About these data: all values are estimated by a machine-learned model of the named method and are neither calculated nor measured. Some random noise has been added.

If you need the relaxed separation energy per unit area for polar orthorhombic hafnia-type ZrO2(100) covered first with S at 1.08 monolayer coverage and then with Ag(001) (remark: not checked against measurements), estimated r2SCAN gives about 0.0 J/m2.
The estimated HSE06 value of the binding energy for one Cr atom in an interstitial position and an extra B atom between lattice sites side by side in Hf0.5Zr0.5O2 in hafnia's polar orthorhombic form, with Hf and Zr in alternate (001) planes (remark: all defects neutral) is about 0.0 eV.
According to estimated HSE06, the binding energy (neutral pair relative to its separate neutral parts, positive if bound) for Cr substituting for Ge with Cd on the Ge sublattice as its nearest neighbour in SiGe, ordered as zinc blende (the real alloy is random) equals about 0.5 eV.
Going by estimated r2SCAN, the interfacial dopant segregation energy for the amorphous Hf0.7Al0.3O1.59N0.18/SiGe(001) heterointerface hosting the Ag_i defect (remark: an idealized interface; a learned potential made the glass) should be about -2.0 eV.
The estimated HSE06 result for the defect-defect binding energy of ZrO2 with one H atom in place of a host O atom sitting right next to the Nb interstitial (remark: all defects neutral) is 1.74 eV.
Checked the estimated HSE06 neutral-pair binding energy for the Al_Ga substitutional defect and one Mn atom in an interstitial position in adjacent positions in the GaP lattice and got 0.9 eV.
[estimated HSE06] The binding energy (separated minus paired, all defects neutral) for an extra Ru atom between lattice sites adjacent to a single Cl atom replacing S in bulk 2H-WS2 is about -0.2 eV.
